Predictions of a model fitted to DFT for possibly hypothetical materials (not first-principles results):

ML-r2SCAN gives Cu5BiAs in P4/mmm an interband imaginary permittivity ε″ at 1 eV of 20.

ML-r2SCAN gives orthorhombic Sc₆Zn₅Ga in Immm an interband imaginary permittivity ε″ at 1 eV of 7.

ML-r2SCAN gives Ca2Si6ZnGe in C2/m an interband imaginary permittivity ε″ at 1 eV of 13.

ML-r2SCAN predicts that cubic LiWAs in F4̄3m has an interband imaginary permittivity ε″ at 1 eV of 11.